# Values estimated by a neural network for known or invented materials

1. amorphous Mo70Sr30 oxynitride with 35% N: ML-r2SCAN with HSE06's shift (remark: a learned potential made the glass; this method failed a lab check) estimated Tauc gap energy ET 3.36 eV
2. Na2NF7 (P-1): ML-r²SCAN hole eff. mass 20.3 mₑ
3. Y2Sc2SnGe2Te9 (P31m), (0001) surface: ML-r2SCAN+rVV10 ionisation energy 5.35 eV
4. Mg4B6O12Te (I-43m), neutral point defect V_Mg, Mg-rich: ML-r²SCAN E_f 8.36 eV
5. Ba2USe2(PSe4)2 (P-1), (01-1) surface, from the bulk band edges: ML-HSE ionisation energy 5.90 eV
6. La3Mg8Cu7Ni3 (C2/m): ML-r²SCAN bulk elastic modulus 66 GPa
7. cubic IrAs3 (100)/orthorhombic CaSnO3 (100) interface: ML-r2SCAN+rVV10 (remark: this method failed a lab check) ideal work of separation (W_sep) 1.28 J/m2
8. Ta–Mg–Hf–O glass (19.3 at.% Ta, 9.7 at.% Mg, 4.3 at.% Hf and 66.7 at.% O): ML-r2SCAN+rVV10 (remark: a learned potential made the glass) gravimetric density 7.27 g/cc